Within ML-r²SCAN+rVV10, the L12 ThRh3 (111)/perovskite LaRhO3 (110) interface, coincidence cell 2 (remark: this method failed a lab check) is found to have an ideal work of separation (W_sep) of 3.01 J m-2.
the tetragonal HfO2 (100)/monoclinic ZrS3 (001) interface was studied in ML-r²SCAN+rVV10 (remark: this method failed a lab check), where its ideal work of separation (W_sep) equals 0.51 J m-2.
Within ML-r²SCAN+rVV10, the α-AlAsO4 (0001)/cubic LaZn (110) interface (remark: this method failed a lab check) is found to have an ideal work of separation (W_sep) of 2.60 J m-2.
Within ML-r²SCAN+rVV10, Fm-3m Ir(111) on R-3c LaAlO3(0001) (remark: this method failed a lab check) is found to have an ideal work of separation (W_sep) of 1.02 J m-2.
the trigonal Si3N4 (10-10)/thortveitite-type In2Si2O7 (010) interface was studied in ML-r²SCAN+rVV10 (remark: this method failed a lab check), where its ideal work of separation (W_sep) equals 2.89 J m-2.
Within ML-r²SCAN+rVV10, the tetragonal NbAs (001)/orthorhombic LuF3 (010) interface (remark: this method failed a lab check) is found to have an ideal work of separation (W_sep) of 1.06 J m-2.
Within ML-r²SCAN+rVV10, the cubic ScSb (100)/cubic TaC (100) interface, coincidence cell 2 (remark: this method failed a lab check) is found to have an ideal work of separation (W_sep) of 1.16 J m-2.
the rhombohedral Ga2O3 (01-12)/cubic LaRh2 (110) interface, coincidence cell 3 was studied in ML-r²SCAN+rVV10 (remark: this method failed a lab check), where its ideal work of separation (W_sep) equals 2.39 J m-2.
Within ML-r²SCAN+rVV10, the trigonal BaSb2O6 (11-20)/orthorhombic Ta3I7 (001) interface (remark: this method failed a lab check) is found to have an ideal work of separation (W_sep) of 0.20 J m-2.
Within ML-r²SCAN+rVV10, the rhombohedral MoS2 (0001)/hexagonal ZrB2 (10-11) interface (remark: this method failed a lab check) is found to have an ideal work of separation (W_sep) of 0.88 J m-2.
Fm-3m RbCl(110) on Imma Zn2SnO4(001) [spinel (100)] was studied in ML-r²SCAN+rVV10 (remark: this method failed a lab check), where its ideal work of separation (W_sep) equals 0.71 J m-2.
the cubic AlP (100)/cubic NaBr (100) interface was studied in ML-r²SCAN+rVV10 (remark: this method failed a lab check), where its ideal work of separation (W_sep) equals 0.54 J m-2.
Within ML-r²SCAN+rVV10, the cubic Ca (111)/orthorhombic Cd2GeAs4 (100) interface (remark: this method failed a lab check) is found to have an ideal work of separation (W_sep) of 2.11 J m-2.
Cmcm Fe3Al2Si4(001) on Cmcm ZrGe2(010), fit 2 was studied in ML-r²SCAN+rVV10 (remark: this method failed a lab check), where its ideal work of separation (W_sep) equals 3.33 J m-2.
the cubic SrS (100)/cubic RuS2 (100) interface was studied in ML-r²SCAN+rVV10 (remark: this method failed a lab check), where its ideal work of separation (W_sep) equals 0.77 J m-2.
Within ML-r²SCAN+rVV10, the orthorhombic AlInN2 (100) [wurtzite (11-20)]/bcc Mo (110) interface, coincidence cell 2 (remark: this method failed a lab check) is found to have an ideal work of separation (W_sep) of 3.23 J m-2.
Within ML-r²SCAN+rVV10, the cubic YB6 (111)/rhombohedral ZnTiO3 (10-14) interface, coincidence cell 2 (remark: this method failed a lab check) is found to have an ideal work of separation (W_sep) of 1.25 J m-2.
Within ML-r²SCAN+rVV10, Fm-3m Th(111) on Pnnm In4Te3(010) (remark: this method failed a lab check) is found to have an ideal work of separation (W_sep) of 1.47 J m-2.
I4/mmm Sr4P2O(001) on R-3m RbHoSe2(0001), fit 2 was studied in ML-r²SCAN+rVV10 (remark: this method failed a lab check), where its ideal work of separation (W_sep) equals 0.25 J m-2.
the cubic MgAu (110)/cubic RuAl (110) interface was studied in ML-r²SCAN+rVV10 (remark: this method failed a lab check), where its ideal work of separation (W_sep) equals 2.95 J m-2.
Within ML-r²SCAN+rVV10, the β-TeO3 (01-12)/cubic HfRu (110) interface (remark: this method failed a lab check) is found to have an ideal work of separation (W_sep) of 5.64 J m-2.
Within ML-r²SCAN+rVV10, the cubic MgS (100)/orthorhombic SrN6 (001) interface (remark: this method failed a lab check) is found to have an ideal work of separation (W_sep) of 0.43 J m-2.
Within ML-r²SCAN+rVV10, the fcc Au (110)/PbFCl-type LaSF (001) interface (remark: this method failed a lab check) is found to have an ideal work of separation (W_sep) of 0.99 J m-2.
Within ML-r²SCAN+rVV10, the tetragonal Sn (110)/SnSe (100) (Pnma) interface (remark: this method failed a lab check) is found to have an ideal work of separation (W_sep) of 0.47 J m-2.
Within ML-r²SCAN+rVV10, the trigonal SrMg2N2 (0001)/fcc Cu (110) interface, coincidence cell 2 (remark: this method failed a lab check) is found to have an ideal work of separation (W_sep) of 1.86 J m-2.
Within ML-r²SCAN+rVV10, the cubic MgPd (100)/tetragonal Mo3B2 (100) interface (remark: this method failed a lab check) is found to have an ideal work of separation (W_sep) of 4.23 J m-2.
the bcc W (100)/monoclinic ZnAs2 (100) interface was studied in ML-r²SCAN+rVV10 (remark: this method failed a lab check), where its ideal work of separation (W_sep) equals 3.11 J m-2.
Within ML-r²SCAN+rVV10, P4/nmm TaMoN(001) on Ibam Ba2ZnAs2(010) (remark: this method failed a lab check) is found to have an ideal work of separation (W_sep) of 0.76 J m-2.
the orthorhombic YSi (001)/tetragonal ZrSiSe (001) interface was studied in ML-r²SCAN+rVV10 (remark: this method failed a lab check), where its ideal work of separation (W_sep) equals 0.91 J m-2.
Within ML-r²SCAN+rVV10, the orthorhombic Sr2Ge (001)/C15 ZrW2 (111) interface (remark: this method failed a lab check) is found to have an ideal work of separation (W_sep) of 2.68 J m-2.
P-62m Pd2Si(10-10) on Fddd RuAl2(111) was studied in ML-r²SCAN+rVV10 (remark: this method failed a lab check), where its ideal work of separation (W_sep) equals 3.09 J m-2.
the tetragonal Pd4Se (001)/hexagonal AlN (10-10) interface was studied in ML-r²SCAN+rVV10 (remark: this method failed a lab check), where its ideal work of separation (W_sep) equals 2.54 J m-2.